Estimated by a model fitted to DFT

When PrHg(100) on Sr₂Nb₂O₇(010) is calculated with ML-estimated r2SCAN+rVV10 (remark: this method failed a lab check: work of separation), the ideal work of separation (W_sep) is 1.72 J m⁻².
When Ta₂C(10-10) on In(101) is calculated with ML-estimated r2SCAN+rVV10, the ideal work of separation (W_sep) is 3 J m⁻².